These calculated values have been blurred a little, so none is exact

According to approximate HSE06, a complex of a N_O substitution and substitutional N on the O sublattice in θ-Al2O3 has a thermodynamic charge transition level (+3/+2) from the valence band of 0.84 eV.

According to approximate HSE06, the N vacancy immediately neighbouring one F atom in place of a host O atom in orthorhombic Si2N2O (remark: F_O–v_N(0) can rearrange into a lower defect; F_O–v_N can rearrange into a lower defect) has a location of ε(+2/0) above the valence band edge of 2.31 eV.

At the approximate HSE06 level, a single H interstitial in the first coordination shell of a vacant N site in beta-Si3N4 (remark: the host may rearrange around v_N–H_i(0)) shows a ε(0/-2) − E_V of 4.28 eV.

According to approximate HSE06, one Hf atom in place of a host Y atom as a nearest neighbour of one F atom in place of a host O atom in bixbyite Y2O3 has a binding energy associated with F_O(-1) + Hf_Y(-1) → F_O–Hf_Y(-2) of 0.27 eV.

At the approximate HSE06 level, interstitial H in bulk 2H-WS2 shows a +1/0 thermodynamic level (from VBM) of 1.1 eV.

According to approximate HSE06, interstitially diffusing Zn in the +2 charge state in Ga2O3 (C2/m) (β-phase) has a hopping barrier for long-range diffusion (along [0 1 0]) of 0.49 eV.

At the approximate HSE06 level, magnesium migration by the vacancy mechanism in BN (F-43m) (zinc-blende, on B's site, paired with a vacancy of B, charge -4) (remark: The guest and the vacancy have formal charges of one sign, so they may repel, and be kept together only by the definition) shows a hopping barrier for long-range diffusion (in all three dimensions) of 3.36 eV.

According to approximate HSE06, a complex of an Al_Ti substitution and a hydrogen interstitial in anatase TiO2 has a binding energy (positive if they attract) (Al_Ti(0) + H_i(+1) → Al_Ti–H_i(+1)) of 0.36 eV.